Compound  Method  Remark  ε$_{s}$
Ta–Hf–Si–O glass (12.5 at.% Ta, 12.2 at.% Hf, 6.6 at.% Si and 68.8 at.% O)  ML-r2SCAN meta-GGA  a learned potential made the glass  14